Rough figures, taken from calculations and perturbed at random

Compound & Space group & System & Method & Remark & Result \\
\hline
β-Ga2O3 & - & Li on the Ga sublattice immediately neighbouring C on the O sublattice & approximate HSE06 & C_O–Li_Ga(-1) has rearranged away from the named sites; C_O–Li_Ga(-2) has rearranged away from the named sites & transition level for -1/-2 relative to the VBM 3.1 eV \\
HfZrO4 & Pc & V_Zr-H_i complex, an ordered alloy & approximate HSE06 & v_Zr–H_i(-5) may not be converged & -3/-5 ionization level above the VBM 4.73 eV \\
4H-SiC & P63mc & B on the C site next to Be in place of one Si atom & approximate HSE06 & B_C–Be_Si can rearrange into a lower defect & transition level above valence band (-1/-2) 1.59 eV \\
monoclinic ZrO2 & - & Sc_Zr-H_i pair & approximate HSE06 & - & transition level above valence band (0/-2) 4.44 eV \\